GaAs1−xSbx (x = 0.5625)–InxAl1−xAs (x = 0.5) heterointerface on a (001) GaSb substrate; ML-HSE06+SOC (remark: this method failed a lab check); hole barrier from the first layer into the second: 0.59 eV
In0.4375Ga0.5625As0.625P0.375–InxAl1−xAs (x = 0.5) heterointerface on a (001) GaAs substrate; ML-HSE06+SOC (remark: this method failed a lab check); hole barrier from the first layer into the second: 0.05 eV
AlxGa1−xSb (x = 0.8125)–Al0.25Ga0.75As0.5Sb0.5 heterointerface on a (001) InSb substrate; ML-HSE06+SOC (remark: this method failed a lab check); hole barrier from the first layer into the second: -0.26 eV
In0.125Al0.375Ga0.5P–In0.125Al0.125Ga0.75P heterointerface on a (001) GaP substrate; ML-HSE06+SOC (remark: this method failed a lab check); hole barrier from the first layer into the second: -0.13 eV
AlxGa1−xN (x = 0.4375)–InxGa1−xN (x = 0.25) heterointerface on a (0001) GaN substrate; ML-HSE06+SOC (remark: this method failed a lab check); hole barrier from the first layer into the second: -0.57 eV
AlxGa1−xAs (x = 0.1875)–In0.3125Ga0.6875As0.3125P0.6875 heterointerface on a (001) InP substrate; ML-HSE06+SOC (remark: this method failed a lab check); hole barrier from the first layer into the second: 0.14 eV
Hg0.5Mg0.5Te/AlSb on InSb(110); ML-HSE06+SOC (remark: this method failed a lab check); hole barrier from the first layer into the second: -0.55 eV
ZnxCd1−xS (x = 0.5)–Al0.5625Ga0.4375As0.9375Sb0.0625 heterointerface on a (001) GaAs substrate; ML-HSE06+SOC (remark: this method failed a lab check); hole barrier from the first layer into the second: -1.42 eV